Surrogate-model predictions

Sc2O3, interstitial Hf, q = +2, bixbyite | ML-HSE06 | migration barrier 2.33 eV